formula	method	remark	effective workfunction Φ_eff [eV]
a-HfO2 with a crystalline Ni3Hf overlayer	ML-r2SCAN	a learned potential made the glass; this method failed a lab check	3.93
a-HfO2 with a Rh3Ga overlayer	ML-r2SCAN	a learned potential made the glass; this method failed a lab check	4.50
a-HfSiO4 with a BaNb overlayer	ML-r2SCAN	a learned potential made the glass; this method failed a lab check	3.60
a-HfO2 with a crystalline ZrAlN2 overlayer, with 7 interfacial O atoms per nm²	ML-r2SCAN	a learned potential made the glass; this method failed a lab check	4.88
a-ZrO2 with a crystalline W3Mo overlayer	ML-r2SCAN	a learned potential made the glass; this method failed a lab check	3.99
a-HfO2 with a largely disordered RhCd overlayer	ML-r2SCAN	a learned potential made the glass; this method failed a lab check	4.48
a-ZrO2 with a crystalline WTi overlayer	ML-r2SCAN	a learned potential made the glass; this method failed a lab check	3.72
a-Al2O3 with a crystalline HfZrC2 overlayer, with 4.5 interfacial O atoms per nm²	ML-r2SCAN	a learned potential made the glass; this method failed a lab check	3.64
a-Al2O3 with a largely disordered AlPd overlayer	ML-r2SCAN	a learned potential made the glass; this method failed a lab check	4.13
a-HfSiO4 with a crystalline platinum carbide overlayer	ML-r2SCAN	a learned potential made the glass; this method failed a lab check	5.02
a-ZrO2 with a MoTa overlayer	ML-r2SCAN	a learned potential made the glass; this method failed a lab check	3.97
a-Al2O3 with a Ti3Ni overlayer	ML-r2SCAN	a learned potential made the glass; this method failed a lab check	3.73
a-ZrO2 with a La3Al overlayer	ML-r2SCAN	a learned potential made the glass; this method failed a lab check	3.57
a-HfO2 with a Ni3Ti overlayer, with 2 interfacial O atoms per nm²	ML-r2SCAN	a learned potential made the glass; this method failed a lab check	4.21
a-HfSiO4 with a crystalline IrRu overlayer	ML-r2SCAN	a learned potential made the glass; this method failed a lab check	5.11
a-Al2O3 with a LuPt overlayer	ML-r2SCAN	a learned potential made the glass; this method failed a lab check	3.73
a-HfSiO4 with a NiZn overlayer	ML-r2SCAN	a learned potential made the glass; this method failed a lab check	4.10
a-ZrO2 with an Au3Al overlayer	ML-r2SCAN	a learned potential made the glass; this method failed a lab check	4.16
a-Al2O3 with a Lu3Tc overlayer	ML-r2SCAN	a learned potential made the glass; this method failed a lab check	3.37
a-ZrO2 with a NbSn overlayer	ML-r2SCAN	a learned potential made the glass; this method failed a lab check	4.29
a-Al2O3 with a largely disordered Al3Cd overlayer	ML-r2SCAN	a learned potential made the glass; this method failed a lab check	3.56
a-ZrO2 with a CoSn overlayer	ML-r2SCAN	a learned potential made the glass; this method failed a lab check	4.33
a-ZrO2 with a crystalline W3ZrN4 overlayer, with 4.5 interfacial O atoms per nm²	ML-r2SCAN	a learned potential made the glass; this method failed a lab check	4.36